Surrogate-model predictions

When the Cu(001)–WSi-terminated W$_5$Si$_3$(110) (W5Si3 type) interface is calculated with ML-predicted r2SCAN+rVV10 (remark: this method has passed no lab check, and failed one on pairs that react), the work of separation is 3.94 J/m².
When the TaSi$_2$(0001)/Pt$_3$Si(11-1) interface is calculated with ML-predicted r2SCAN+rVV10, the work of separation is 4.12 J/m².
We ran ML-predicted r2SCAN+rVV10 on Ba(110) on ThO2(110) (fluorite structure) (remark: this method failed a lab check: a work of adhesion's change between two substrates) and found that its work of separation is 0.85 J/m².
We ran ML-predicted r2SCAN+rVV10 on the RuO$_2$(101)/SrAg$_5$(10-10) interface and found that its work of separation is 2.32 J/m².